Machine-learning estimates, not calculations

ML-estimated HSE06 predicts that an empty Hf lattice site and substitutional K on the Hf site on neighbouring sites in monoclinic HfO2 has an energy lowering upon pairing, K_Hf(-3) + v_Hf(-4) → K_Hf–v_Hf(-7) of -1.08 eV.

estimated HSE06 predicts that a B atom occupying a Zr site paired with Cl replacing an O atom in monoclinic ZrO2 (P21/c) has a binding energy when E_F lies at the conduction band's bottom of 1.94 eV.

ML-HSE06 predicts that Ag on Zr's site next to Ge on Hf's site in HfZrO4 (Pc) (an ordered alloy) has a charge-neutral pair binding energy of 0.65 eV.

ML-estimated HSE06 gives Ni at an interstitial site adjacent to an extra Ni atom between lattice sites in wurtzite AlN (P63mc) a pair binding energy (Ni_i(0) + Ni_i(+1) → Ni_i–Ni_i(+1)) of 0.47 eV.